Ta4Au3 in P-31m | ML-DFT-r2SCAN | elastic shear modulus 60 GPa